Crystal	Space group	Case	Functional	Remark	Result
TlAl3Sb4	P-43m	Al migration by the vacancy mechanism, charge: 3, path: the easiest	ML-r2SCAN+rVV10 on a learned potential's paths	-	migration barrier 1.59 eV
Ga₄As₂PN	Fd3̄m, cubic	-	ML-DFT-r2SCAN	-	formation energy -0.19 eV/atom
CsSbTe2	R-3m	(10-14) surface	ML-DFT-r2SCAN	-	ionization energy 4.18 eV
Na₃Pb₂US₆	C2/m, monoclinic	U-on-Na antisite defect, growth conditions giving the lowest defect formation energy	ML-r2SCAN with HSE06 band edges	further charges may be stable	formation energy with Fermi level in mid gap 0.54 eV
Mg₄TaN₄	R3̄m, rhombohedral	(0001) facet	ML-DFT-r2SCAN	-	surface energy 0.71 J/m2
Cr	Im-3m	dilute In solute	ML-DFT-r2SCAN	-	heat of solution from its element 1.23 eV
SrPdBi₂	Cmcm, orthorhombic	-	ML-DFT-r2SCAN	-	plasma frequency 3.89 eV
CaLuRuO₆	P3̄1c, trigonal	-	ML-DFT-r2SCAN	-	estimated band gap 0.00 eV